Wherever a method is named below, the value is a machine-learned estimate of what it would give, not a calculation or measurement. Some random noise has been added.

In this work, the work of separation (relaxed, with the impurity staying on whichever surface gives the lower energy) for Mo(110) in contact with Co-terminated FeSi-type CoSi(111) across an interface containing 4.0e14 atoms/cm² of fluorine (remark: this method has passed no lab check, and failed one on pairs that react) at the ML-r2SCAN+rVV10 level is about 2.7 J/m².
If you need the E_b for neutral defects (energy cost of separating the pair) for the complex formed by Au on a lattice site and Y on a lattice site in diamond cubic silicon (Fd-3m, no. 227), ML-HSE06 hybrid DFT gives 1.5 eV.
The E_b for neutral defects (positive = bound) obtained with ML-HSE06 hybrid DFT for Cr at a substitutional site adjacent to C at a substitutional site in diamond-cubic Ge (Fd-3m, #227) is 0.7 eV.
Based on ML-r2SCAN+rVV10, the separation energy per unit area (after relaxation, impurity kept on the side that minimizes the energy) for Al(111)/antifluorite-type Li$_2$O(111) with 3.2e14 boron atoms per square centimetre between film and substrate (remark: this method failed a lab check: a work of adhesion's change between two substrates) is estimated at 1.3 J/m².
The ML-HSE06 hybrid DFT pair binding energy for neutral defects (> 0 is attractive) for Bi on Ge's site next to interstitial Pt in diamond-cubic Ge (Fd-3m) is about 0.14 eV.
Checked the ML-HSE06 hybrid DFT pair binding energy (positive means attraction) for neutral defects for a defect pair of C replacing O and Ba replacing La (CO–BaLa) in hexagonal La$_2$O$_3$ (P$\bar{3}$m1) and got -0.3 eV.
Modelling ruthenium at an interstitial site at the boundary between Si(111) and a film of NbO (remark: an idealized interface) with ML-r2SCAN meta-GGA, one finds that the solute segregation energy (energy with the dopant at its preferred interface site less that with it in the semiconductor) is -1.1 eV.
System: the H-F pair (H_{O}–Fᵢ) in rutile GeO₂; functional: ML-HSE06 hybrid DFT; binding energy Eb for neutral pair from neutral constituents (positive = bound): about 5.5 eV.
The value we adopt for the ML-HSE06 hybrid DFT binding energy for neutral defects (positive if bound) of a complex of a strontium dopant on a germanium site and a cadmium dopant on a silicon site (SrGe–CdSi) in zinc-blende Si$_{0.5}$Ge$_{0.5}$ (No. 216, compositionally ordered alloy) is 2.0 eV.
